Estimates for ideal, clean interfaces

When a Cmcm CaAg(001)/Fm3̄m Yb(111) stack is calculated with ML-estimated r2SCAN+rVV10, the work of separation is 1.47 J/m2. When the interface between Tl(0001) and spinel-type MgGa₂O₄(001) is calculated with ML-estimated r2SCAN+rVV10 (remark: this method failed a lab check: a work of adhesion's change between two substrates), the work of separation is 0.52 J/m2.